Estimated by a model fitted to DFT

ML-predicted HSE06 run on HfSiO4 (I41/amd), boron at a hafnium site next to nickel in place of one hafnium atom (remark: shallow levels aren't counted) finished: +2/+1 thermodynamic level (from VBM) = 0.03 eV
surrogate HSE06 run on zinc-blende InP, F_P-La_In pair finished: binding energy with pair and constituents neutral = 0.9 eV
ML-predicted r2SCAN run on GaN, Na_Ga–V_Ga pair in charge state -5, wurtzite finished: migration barrier = 2.24 eV
estimated HSE06 run on GaSb (F-43m), migration of interstitial Ru, zinc-blende, charge +1 finished: migration barrier = 0.64 eV
ML-predicted HSE06 hybrid DFT run on cubic diamond (carbon), pair made of Sn on a lattice site and vanadium on a lattice site finished: complex binding energy (Sn(C)^{0} + vanadium(C)^{+1} → (Sn(C)-vanadium(C))^{+1}, positive means attraction) = 0.08 eV
ML-estimated HSE06 run on diamond cubic Si, Fe interstitial directly beside interstitial O finished: binding energy (attraction positive) for Fe_i(+1) + O_i(0) → Fe_i–O_i(+1) = 0.44 eV
ML-HSE06 run on theta-Al2O3 (C2/m), Mg_Al-Sr_Al pair (remark: shallow levels aren't counted) finished: ε(+1/0) referenced to the valence band edge = 0.62 eV
ML-HSE06 run on zinc-blende GaAs, Be on Ga's site next to P on Ga's site finished: binding energy in the neutral charge state = 1.22 eV